Machine-learned estimates follow: all values approximate what the named method would give, and none is a calculation or measurement. Some random noise has been added.

The estimated r2SCAN functional places the film-substrate work of separation (including relaxation, with the impurity remaining on the surface where it is more stable) for rhombohedral trifluoride-type AlF3(01-12) covered first with a sheet density of 8.3e14 Cl atoms per cm² and then with Ti(0001) (remark: not checked against measurements) at 0.24 J/m².
The estimated HSE06 data give the pair binding strength (energy by which the neutral pair lies below its separate neutral constituents) for one Mg atom in place of a host Ge atom and the Ga-on-Ge substitution side by side in SiGe, ordered as zinc blende (the real alloy is random) as 0.6 eV.
Estimated HSE06 | the nearest-neighbour pair of a single Ru atom replacing Ge and interstitial B in GeO2 (P3121) | neutral complex binding energy | 4.74 eV
The estimated r2SCAN segregation energy (final minus initial energy as the dopant leaves the semiconductor interior for the best interface site) for a single Ti interstitial at the junction of Au (fcc) and Ge(001) (remark: an idealized interface) is about -2.9 eV.
With estimated r2SCAN, the work of separation (relaxed separated slabs minus the joined interface, per unit area, with the impurity on its preferred side) for Au(001) on X2 oxyorthosilicate-type Y2SiO5(-111) with 4.0e14 atoms/cm² of C trapped beneath the film (remark: not checked against measurements) is 0.1 J/m².
With estimated r2SCAN, the solute segregation energy (energy with the dopant at its preferred interface site less that with it in the semiconductor) for W at an interstitial site at the Ge(111) face beneath a layer of Ru2Si (remark: an idealized interface) is -3.6 eV.
Note that the estimated HSE06 neutral-state binding energy for the Hf-on-Sn substitution with interstitial H as its nearest neighbour in litharge-type SnO is 1.67 eV.
Method: estimated HSE06; property: neutral-state binding energy; structure: the Nb-on-Ge substitution and a single F interstitial side by side in Ge (Fd-3m); value: 1.9 eV.
In this work, the relaxed separation energy per unit area for an overlayer of Au(111) on HfN(110) (rock salt structure) with an amount of H equivalent to 1/3 ML at the buried interface (remark: not checked against measurements) at the estimated r2SCAN level is about 1.53 J/m2.
As for the In(101)/V-ended VB2(0001) (aluminium diboride structure) junction incorporating 7.2 atoms/nm² of C (remark: this method has passed no lab check, and failed one on pairs that react), the relaxed work of adhesion with estimated r2SCAN+rVV10 comes out at about 2.1 J/m2.
This section concerns AlAs (F-43m) with one Na atom in place of a host Al atom sitting right next to C on the As sublattice, whose binding energy (drop in energy from two distant neutral defects to one neutral pair) in estimated HSE06 is about 0.5 eV.
